Surrogate-model predictions

When Fe(110) on Sn-terminated 211 MAX-structured Ti2SnC(0001) is calculated with ML-predicted r2SCAN+rVV10 (remark: this method has passed no lab check, and failed one on pairs that react), the work of interfacial separation per unit area is 3.39 J m⁻².